HfSiTe [I4/mmm]; ML-r²SCAN+D4; bulk modulus: 53 GPa
rhombohedral Ca$_{3}$MgMnO$_{6}$ [R$\bar{3}$c]; ML-r²SCAN+U; bulk modulus: 132 GPa
CdMg2Br6 [P-31m]; ML-r2SCAN; bulk modulus: 17 GPa
Na12B3N7 [P1]; ML-r2SCAN; bulk modulus: 41 GPa